These calculated values have been blurred a little, so none is exact

α-quartz SiO2, nearest-neighbor pair of interstitial K and Mg at a Si site
functional: approximate HSE06
remark: the host may rearrange around Mg_Si–K_i(+1); Mg_Si–K_i(+1) may not be converged; the host may rearrange around Mg_Si(0)
fixed-charge binding energy for Mg_Si(0) + K_i(+1) → Mg_Si–K_i(+1): 1.79 eV

α-Al2O3 (R-3c), Cl_O substitution paired with substitutional zinc on the aluminum sublattice
functional: approximate HSE06
binding energy (positive if they attract) (Cl_O(+1) + Zn_Al(-1) → Cl_O–Zn_Al(0)): 1.03 eV

monoclinic HfO2, complex of a Ca_Hf substitution and N in place of one O atom
functional: approximate HSE06
binding energy (positive if they attract) (Ca_Hf(-2) + N_O(0) → Ca_Hf–N_O(-2)): -0.04 eV

hexagonal GaN, Cd-on-Ga substitution adjacent to substitutional As on the N site
functional: approximate HSE06
remark: As_N–Cd_Ga can rearrange into a lower defect
association energy for As_N(0) + Cd_Ga(-1) → As_N–Cd_Ga(-1): 0.05 eV

zinc-blende GaAs, complex of boron at a gallium site and copper substituting for gallium
functional: approximate HSE06
complex binding energy with E_F at mid-gap: -0.1 eV

Si-I, C-on-Si substitution adjacent to the C_Si substitutional defect
functional: approximate HSE06
binding energy for all-neutral constituents: -1.73 eV

zinc-blende ZnTe, substitutional Cl on the Te sublattice next to a H interstitial
functional: approximate HSE06
charge-neutral pair binding energy: 2.85 eV

monoclinic Ga2O3, C on O's site next to Mg on Ga's site
functional: approximate HSE06
binding energy for C_O(0) + Mg_Ga(-1) → C_O–Mg_Ga(-1): -1.27 eV

4H-SiC, Ga at a site normally held by Si as a nearest neighbour of a vacancy left by a missing Si atom
functional: approximate HSE06
remark: Ga_Si–v_Si(0) can rearrange into a lower defect; Ga_Si–v_Si can rearrange into a lower defect; v_Si can rearrange into a lower defect
binding energy, neutral complex from neutral partners: 0.78 eV

β-Si3N4, Si_N-Si_N pair
functional: approximate HSE06
complex binding energy, Si_N(+1) + Si_N(+1) → Si_N–Si_N(+2): -0.13 eV

cubic diamond (C), As substituting for C next to substitutional Ge on the C sublattice
functional: approximate HSE06
energy lowering upon pairing, As_C(+1) + Ge_C(0) → As_C–Ge_C(+1): -2.22 eV

cubic GaP, nearest-neighbor pair of Te substituting for P and Te on the P site
functional: approximate HSE06
binding energy for E_F pinned at the valence band's top: -0.42 eV